Machine-learning estimates, not calculations

WB(112) covered by Sb(0001) by ML-predicted r2SCAN+rVV10 (remark: this method has passed no lab check, and failed one on pairs that react) → W_sep 1.22 J m-2
I4/mcm Ir3Si(001) on Fd-3m NdPt2(110) by ML-predicted r2SCAN+rVV10 → W_sep 4.05 J m-2
film of Th(110) on ScB12(110) by ML-predicted r2SCAN+rVV10 → W_sep 4.12 J m-2
film of TbZn(110) on Rh2O3(001) by ML-predicted r2SCAN+rVV10 (remark: this method failed a lab check: work of separation) → W_sep 4.51 J m-2
film of ScRh3(110) on ErNiSb(110) by ML-predicted r2SCAN+rVV10 (remark: this method failed a lab check: work of separation) → W_sep 3.3 J m-2
film of CaGe2O5(010) on hexagonal CdS(10-10) by ML-predicted r2SCAN+rVV10 → W_sep 0.75 J m-2
film of Pm(0001) on TiB(210) by ML-predicted r2SCAN+rVV10 → W_sep 2.81 J m-2
film of PdCoO2(01-12) on hexagonal MoTe2(0001) by ML-predicted r2SCAN+rVV10 (remark: this method failed a lab check: work of separation) → W_sep 0.69 J m-2